These calculated values have been blurred a little, so none is exact.

In the approximate r²SCAN description of Au interstitial migration in rutile GeO2 (P42/mnm, q = +1), the upper bound on the 3D migration barrier is 1.44 eV.
Applied to F migration by the interstitial mechanism in SiO2 (P3221, α-quartz, charge -1), approximate r²SCAN gives the upper bound on the 3D migration barrier as 0.58 eV.
Turning to Cu interstitial migration in tetragonal SnO (P4/nmm, q = +1), the approximate r²SCAN upper bound on the 3D migration barrier amounts to 1.77 eV.
Based on approximate r²SCAN, the upper bound on the 3D migration barrier for Pt interstitial migration in ordered ferroelectric Hf0.5Zr0.5O2 (Pc, q = 0) is estimated at about 2.1 eV.
In the approximate r²SCAN description of Nb migration by the vacancy mechanism in SnO2 (P42/mnm, rutile, on Sn's site, paired with a vacancy of Sn, charge -3), the upper bound on the 3D migration barrier is about 4.39 eV.
The approximate r²SCAN data give the upper bound on the migration barrier in the (2 0 -1) plane for Pd interstitial migration in β-Ga2O3 (C2/m, q = 0) as about 2.20 eV.
Modelling B interstitial migration in orthorhombic NiSi (Pnma) with approximate r²SCAN, one finds that the upper bound on the migration barrier in the (0 0 1) plane is 0.76 eV.
The value we adopt for the approximate r²SCAN upper bound on the 3D migration barrier of Ta interstitial migration in wurtzite BeO (P63mc, q = +5) (remark: r2SCAN's barrier changed by +0.32 eV from the smaller supercell to the larger, so it may not be converged in the cell's size; In r2SCAN another form that isn't compact lies up to 0.2 eV below the one that the barrier counts from) is about 2.07 eV.
Approximate r²SCAN predicts the upper bound on the 3D migration barrier for vacancy-mediated Ge diffusion on the Ti sublattice in C54 TiSi2 (Fddd) to be 3.8 eV.
The approximate r²SCAN number for the upper bound on the 3D migration barrier of vacancy-mediated B diffusion on the Si sublattice in 4H-SiC (P63mc, q = 0, unpaired electrons: 1) is 6.84 eV.
For a system consisting of Zn interstitial migration in orthorhombic YF3 (Pnma, q = +2), the approximate r²SCAN upper bound on the 3D migration barrier is about 2.0 eV.
